formula, space group, case, theory, remark, result
Sr5Li4Cu6Se4S6, Imm2, vacancy on the Cu sublattice, ML-r²SCAN+rVV10 with HSE06 band edges, further charges may be stable, (0/−) defect level above the top of the valence band 0.07 eV
MnPd2Ag7, P4/mmm, (110) surface, ML-r2SCAN, -, work function φ 4.32 eV
Y2SnBi intermetallic, Cmcm, "Bi–Y exchange defect, charge: 0", ML-r2SCAN, -, defect formation energy E_form of a closely spaced antisite pair 4.69 eV
bilayer of GeSb2S4, -, -, ML-r²SCAN+rVV10, this method failed a lab check, work of adhesion (Wad) 0.304 J m-2
hexagonal ZrNi3 (0001)/cubic strontium telluride (100) interface, -, -, ML-r²SCAN+rVV10 with HSE06 band edges, this method failed a lab check, electron injection barrier 0.40 eV
Hf2(CN2)N2, P-3m1, (10-11) face, ML-r2SCAN, -, ionization potential (IP) 5.72 eV
ZnBe4O5, I-4, temperature: 300, ML-r2SCAN, -, "directionally averaged lattice thermal conductivity κl at 300 K for a monoisotopic composition (Peierls–Boltzmann equation, r2SCAN) 47 W/(m K)"
Gd3RhO6 (gadolinium rhodium oxide), R-3, (21-34) face, ML-r²SCAN+rVV10, -, ionization potential (IP) 3.65 eV
amorphous Si0.29As0.13Se0.58, -, -, ML-r²SCAN+D3, a learned potential made the glass, energy of formation -0.30 eV per atom
Bi3Pd6RuRh3 intermetallic, P-3m1, -, ML-r2SCAN, -, αV/3 at 300 K 13.5 ppm/K
C5H7N5O2S, P21/c, (110) face, ML-r²SCAN+rVV10, -, ionization potential (IP) 5.98 eV
Na6UMo4O18, C2/c, -, ML-r2SCAN, -, effective mass (holes) 16.8 m_e
MnCuPtSn intermetallic, P42/mmc, -, ML-r2SCAN, -, predicted energy band gap 0.00 eV
Ba4Th3O10, Pbca, -, ML-r2SCAN, -, high-frequency dielectric constant 3.96
MnFe6(PO4)8, I41/a, -, ML-HSE06, -, predicted energy band gap 2.49 eV
MgS0.3125Te0.6875/HgSe0.6875S0.3125 on GaSb(001), -, -, ML-HSE06 + SOC, this method failed a lab check, conduction band offset (HgSe0.6875S0.3125 relative to MgS0.3125Te0.6875) -1.58 eV
Sn4GaSe3 (tin gallium selenide), I4/mmm, -, ML-r²SCAN+rVV10, -, predicted energy band gap 0.00 eV
vanadium (110)/single-layer molybdenum diselenide junction, -, -, ML-r²SCAN+rVV10, -, ideal work of separation (unrelaxed) 1.80 J m-2
Sr3SbBO3, P63/mmc, (11-28) face, ML-r2SCAN, -, ionization potential (IP) 3.32 eV
LaBO3, P21/m, O-site Se, ML-r²SCAN with HSE06 band edges, further charges may be stable, (0/−) defect level above the top of the valence band 4.99 eV
Zr solute in Ru at 550 K, -, -, ML-r2SCAN, -, intergranular segregation free energy -0.65 eV
Pnma Sr3GeO(010) on P4/mmm K2PtCl4(001), -, -, ML-r²SCAN+rVV10 with HSE06 band edges, -, valence band offset (Sr3GeO relative to K2PtCl4) 3.14 eV
Ga2AsP (001) contacted by V3B2, -, -, ML-r²SCAN with HSE06 band edges, this method failed a lab check, electron injection barrier 0.95 eV
Te2Pd7, Fmmm, "Te and Pd on each other's sites, charge: 0", ML-r2SCAN, -, defect formation energy E_form of a closely spaced antisite pair 1.71 eV